ML estimates for real and hypothetical materials (not simulated directly).

At the ML-r²SCAN+rVV10 with HSE06 band edges level, the CuAu(110) (P4/mmm)/Ba2OTe(001) (P4/nmm) interface (remark: this method failed a lab check) shows a ΦBn of 0.65 eV.
At the ML-r²SCAN+rVV10 with HSE06 band edges level, the LiTl(100) (Pm-3m)/Y2Ge2O7(001) (P43212) interface, fit 2 (remark: this method failed a lab check) shows a ΦBn of 0.64 eV.
At the ML-r²SCAN+rVV10 with HSE06 band edges level, the LiGa(111) (Fd-3m)/CaTa4O11(10-12) (P6322) interface (remark: this method failed a lab check) shows a ΦBn of 0.89 eV.
At the ML-r²SCAN+rVV10 with HSE06 band edges level, the YSi2(001) (I41/amd)/RbYS2(10-14) (R-3m) interface (remark: this method failed a lab check) shows a ΦBn of 1.15 eV.
At the ML-r²SCAN+rVV10 with HSE06 band edges level, the CaAg(010) (Cmcm)/Na3P(10-10) (P63/mmc) interface, fit 2 (remark: this method failed a lab check) shows a ΦBn of -0.28 eV.
At the ML-r²SCAN+rVV10 with HSE06 band edges level, P63/mmc Be(10-11) on C2/c YNbO4(22-1), fit 2 (remark: this method failed a lab check) shows a ΦBn of 0.85 eV.
According to ML-r²SCAN+rVV10 with HSE06 band edges, the TaIr3(111) (Pm-3m)/Bi2MoO6(110) (Pca21) interface (remark: this method failed a lab check) has a ΦBn of 0.38 eV.
At the ML-r²SCAN+rVV10 with HSE06 band edges level, the PtTe(0001) (R-3m)/Pr2O2S(01-11) (P-3m1) interface (remark: this method failed a lab check; 4f levels left out) shows a ΦBn of 2.64 eV.
According to ML-r²SCAN+rVV10 with HSE06 band edges, the Co2FeAl(110) (Fm-3m)/TiNiSn(110) (F-43m) interface (remark: this method failed a lab check) has a ΦBn of 0.04 eV.
At the ML-r²SCAN+rVV10 with HSE06 band edges level, P6/mmm TiB2(10-12) on Fddd Sc2S3(001) (remark: this method failed a lab check) shows a ΦBn of 0.23 eV.
At the ML-r²SCAN+rVV10 with HSE06 band edges level, the Cu(100) (Fm-3m)/GaF3(0001) (R-3c) interface (remark: this method failed a lab check) shows a ΦBn of 2.10 eV.
According to ML-r²SCAN+rVV10 with HSE06 band edges, the Pt2Ge(10-11) (P-62m)/BaAu2O4(110) (I41/a) interface (remark: this method failed a lab check) has a ΦBn of 1.31 eV.
According to ML-r²SCAN+rVV10 with HSE06 band edges, the YCu5(10-10) (P6/mmm)/YN(100) (Fm-3m) interface (remark: this method failed a lab check) has a ΦBn of -0.18 eV.
At the ML-r²SCAN+rVV10 with HSE06 band edges level, the Ca(100) (Fm-3m)/Ba2ZrS4(101) (I4/mmm) interface, fit 2 (remark: this method failed a lab check) shows a ΦBn of -0.84 eV.
At the ML-r²SCAN+rVV10 with HSE06 band edges level, the ZrH2(101) (I4/mmm)/GdNbO4(010) (C2/c) interface (remark: this method failed a lab check; 4f levels left out) shows a ΦBn of 0.61 eV.
According to ML-r²SCAN+rVV10 with HSE06 band edges, the TiN(100) (Fm-3m)/SrCaGe(001) (Pnma) interface (remark: this method failed a lab check) has a ΦBn of 0.61 eV.
According to ML-r²SCAN+rVV10 with HSE06 band edges, P63/mmc Pm(0001) on P42/nmc ZrO2(001) (remark: this method failed a lab check; 4f levels left out) has a ΦBn of 0.80 eV.
At the ML-r²SCAN+rVV10 with HSE06 band edges level, the RuB2(001) (Pmmn)/IrP3(100) (Im-3) interface (remark: this method failed a lab check) shows a ΦBn of 1.15 eV.
According to ML-r²SCAN+rVV10 with HSE06 band edges, Pm-3m MgAg(110) on R-3m Bi4Te3(01-15) (remark: this method failed a lab check) has a ΦBn of -0.05 eV.
At the ML-r²SCAN+rVV10 with HSE06 band edges level, Pnma MoGe2(001) on Pm-3m LaAlO3(110) (remark: this method failed a lab check) shows a ΦBn of 0.94 eV.
At the ML-r²SCAN+rVV10 with HSE06 band edges level, the PtSi(101) (Pnma)/PbS(100) (Fm-3m) interface, fit 2 (remark: this method failed a lab check) shows a ΦBn of 0.02 eV.
According to ML-r²SCAN+rVV10 with HSE06 band edges, the LaH2(111) (Fm-3m)/BiOF(001) (P4/nmm) interface (remark: this method failed a lab check) has a ΦBn of 0.06 eV.
According to ML-r²SCAN+rVV10 with HSE06 band edges, the TiB2(0001) (P6/mmm)/BaMoO4(001) (I41/a) interface (remark: this method failed a lab check) has a ΦBn of 0.69 eV.
According to ML-r²SCAN+rVV10 with HSE06 band edges, the TiW(110) (Fd-3m) [bcc (110)]/CdSiAs2(110) (I-42d) interface (remark: this method failed a lab check) has a ΦBn of 0.45 eV.